Machine-learning estimates, not calculations

{"formula": "Pmmn TaNi3(001) on Cmcm YGe3(001)", "xc": "estimated r2SCAN+rVV10", "work of separation [J/m²]": 3.27}
{"formula": "gadolinium antimonide (100) (Fm3̄m) covered by CoSn(0001) (P6/mmm)", "xc": "estimated r2SCAN+rVV10", "work of separation [J/m²]": 2.25}